Q: What does ML-DFT-r2SCAN give for a largely disordered Zn₃Y/amorphous ZrO₂ gate stack (remark: a learned potential made the glass; this method failed a lab check)?
A: The effective work function is 3.59 eV.

Task: estimate the ML-DFT-r2SCAN result for a crystalline Sc₃Zn/amorphous Al₂O₃ gate stack (remark: a learned potential made the glass; this method failed a lab check).
Answer: effective work function 3.41 eV

Q: What does ML-DFT-r2SCAN give for a largely disordered Sr₃Ir/amorphous ZrO₂ gate stack, with 7 interfacial O atoms per nm² (remark: a learned potential made the glass; this method failed a lab check)?
A: The effective work function is 3.50 eV.

Q: What does ML-DFT-r2SCAN give for a Lu₃Ni/amorphous HfO₂ gate stack (remark: a learned potential made the glass; this method failed a lab check)?
A: The effective work function is 3.30 eV.

Q: What does ML-DFT-r2SCAN give for a SnPt/amorphous SiO₂ gate stack (remark: a learned potential made the glass; this method failed a lab check)?
A: The effective work function is 4.27 eV.

Q: What does ML-DFT-r2SCAN give for Tc3Lu on amorphous HfO2 (remark: a learned potential made the glass; this method failed a lab check)?
A: The effective work function is 3.59 eV.

Q: What does ML-DFT-r2SCAN give for a W₃Au/amorphous Al₂O₃ gate stack (remark: a learned potential made the glass; this method failed a lab check)?
A: The effective work function is 4.42 eV.

Task: estimate the ML-DFT-r2SCAN result for a crystalline Mo₃Be/amorphous HfO₂ gate stack (remark: a learned potential made the glass; this method failed a lab check).
Answer: effective work function 4.01 eV

Task: estimate the ML-DFT-r2SCAN result for a crystalline NbZrC₂/amorphous SiO₂ gate stack (remark: a learned potential made the glass; this method failed a lab check).
Answer: effective work function 3.89 eV

Task: estimate the ML-DFT-r2SCAN result for Ti3Si on amorphous ZrO2 with 2 O/nm² between them (remark: a learned potential made the glass; this method failed a lab check).
Answer: effective work function 3.71 eV

Q: What does ML-DFT-r2SCAN give for an Al₃Mo/amorphous ZrO₂ gate stack (remark: a learned potential made the glass; this method failed a lab check)?
A: The effective work function is 3.68 eV.

Task: estimate the ML-DFT-r2SCAN result for a Ca₃Ir/amorphous ZrO₂ gate stack, with 7 interfacial O atoms per nm² (remark: a learned potential made the glass; this method failed a lab check).
Answer: effective work function 3.56 eV